Machine-learning estimates for real and hypothetical materials:

[ML-r2SCAN+rVV10] bilayer MnSe2 (remark: this method failed a lab check): interlayer separation energy = 0.32 J/m2
[ML-r2SCAN+rVV10] bilayer CrGaTe3 (remark: this method failed a lab check): interlayer separation energy = 0.27 J/m2